Estimates from a network trained on simulations for real and hypothetical materials:

ML-r2SCAN meta-GGA predicts that a neutral N vacancy in C21H16NOP in P-1 (N-rich) has a formation energy E_f of 2.28 eV. ML-r2SCAN meta-GGA predicts that the interface between Y3Au and a-ZrO2 (remark: a learned potential made the glass; this method failed a lab check) has an effective gate work function φ_m,eff of 3.57 eV. ML-r2SCAN+rVV10 gives glassy In22Ge18Te60 (at.%) (remark: a learned potential made the glass) a per-atom formation energy of -0.14 eV per atom. ML-r2SCAN meta-GGA gives a neutral vacant manganese site in La3MnIn3Ge2 in #189 (in the manganese-rich limit) a formation energy E_f of 0.35 eV. ML-r2SCAN meta-GGA predicts that Cs/Te site exchange in CsTe2 in #205 (charge: 0) has a site-exchange energy for two neighboring atoms of 1.92 eV. ML-r2SCAN with HSE06's shift predicts that amorphous Si95Zr5 oxynitride with 33% N (remark: a learned potential made the glass; this method failed a lab check) has an estimated E_g (Tauc) of 4.38 eV. ML-r2SCAN+D3 predicts that glassy As16Se42S36I6 (at.%) (remark: a learned potential made the glass) has a ΔE_form of 0.04 eV per atom. ML-r2SCAN meta-GGA gives Y6Ag2In in #71 a Drude plasma energy ħΩ_p of 1.48 eV. ML-r2SCAN+rVV10 with HSE06 band edges predicts that Zr2InN(10-10) [P6_3/mmc] on top of GeSe(100) [Pnma] (remark: this method failed a lab check) has a Schottky barrier to the conduction band of 0.39 eV. ML-r2SCAN+rVV10 gives the (11-20) surface of BiMoS3 in P63mc a workfunction of 4.70 eV. ML-r2SCAN meta-GGA predicts that Li2MnVSe4 in #10 has a Drude plasma energy ħΩ_p of 1.46 eV. ML-r2SCAN meta-GGA gives glassy (La2O3)0.418(HfO2)0.298(ZrO2)0.213(SiO2)0.071 (remark: a learned potential made the glass) a DC dielectric constant of 23.2.